Surrogate-model predictions

With surrogate r2SCAN+rVV10, we obtain for a film of LiI(100) (Fm-3m) on Ca3BiN(100) (Pm-3m) a work of separation of 0.73 J m-2. Calculations on a film of Cu2SnTe3(010) (Imm2) on NbN(100) (Fm-3m) with surrogate r2SCAN+rVV10 yield a work of separation of 0.88 J m-2. With surrogate r2SCAN+rVV10, we obtain for Fm-3m ScSb(100) on F-43m ThNiSn(100) (remark: this method failed a lab check: work of separation) a work of separation of 1.58 J m-2. Calculations on a film of CdGeAs2(110) (I-42d) on Bi2Al4O9(100) (Pbam) with surrogate r2SCAN+rVV10 yield a work of separation of 0.67 J m-2. Calculations on a film of Ar(100) (Fm-3m) on AuBr(001) (P42/ncm) with surrogate r2SCAN+rVV10 yield a work of separation of 0.11 J m-2. Calculations on a film of MgB2(10-10) (P6/mmm) on YGe(010) (Cmcm) with surrogate r2SCAN+rVV10 yield a work of separation of 2.7 J m-2. With surrogate r2SCAN+rVV10, we obtain for a film of PdTe(10-10) (P63/mmc) on Ni3Sn4(20-1) (C2/m) a work of separation of 1.29 J m-2. With surrogate r2SCAN+rVV10, we obtain for a film of La2O3(01-11) (P-3m1) on BeTe(111)A (F-43m) a work of separation of 1.22 J m-2. Calculations on a film of BaAu2P4(001) (Fddd) on TiO2(101) (I41/amd) with surrogate r2SCAN+rVV10 yield a work of separation of 0.66 J m-2. Calculations on a film of LaCu2(10-11) (P6/mmm) on Ti3AlC2(0001) (P63/mmc) with surrogate r2SCAN+rVV10 yield a work of separation of 3.02 J m-2. Calculations on a film of Zr5Te4(110) (I4/m) on SrMg2Bi2(10-11) (P-3m1) with surrogate r2SCAN+rVV10 (remark: this method failed a lab check: work of separation) yield a work of separation of 0.65 J m-2. With surrogate r2SCAN+rVV10, we obtain for Fd-3m Fe3O4(100) on P4/mmm Ba2Nb5O9(001) a work of separation of 2.04 J m-2.